ML-DFT (r2SCAN) gives the (110) surface of GeBrF (P213) an E_vac − E_VBM of 6.75 eV. ML-DFT (r2SCAN) gives the (111) surface of Be3As2 (Ia-3) an E_vac − E_VBM of 4.67 eV. ML-DFT (r2SCAN) gives a (0 1 0)-oriented surface of AgSiPS (Pca2₁) an E_vac − E_VBM of 5.56 eV. ML-r2SCAN+rVV10 predicts that a (1 1 0)-oriented surface of KTlSn₂Te₄ (P2₁/c) has an E_vac − E_VBM of 4.23 eV. ML-DFT (r2SCAN) predicts that a (10-12)-oriented surface of BaAgAs (P6₃/mmc) has an E_vac − E_VBM of 3.19 eV. ML-DFT (r2SCAN) predicts that the (11-20) surface of ZrO(NO3)2 (R-3) has an E_vac − E_VBM of 8.43 eV. ML-DFT (r2SCAN) gives a (10-11)-oriented surface of CaZn₃S₄ (P6₃/mmc) an E_vac − E_VBM of 5.68 eV. ML-r2SCAN+rVV10 predicts that the (001) surface of CdMnGa4Se8 (Pbca) has an E_vac − E_VBM of 5.76 eV.